# Output of a DFT surrogate for real and hypothetical materials (not calculations)

Sr$_{3}$Zr$_{11}$VAs$_{2}$IrO$_{5}$ in No. 8 by ML-r²SCAN => Poisson's ratio ν 0.27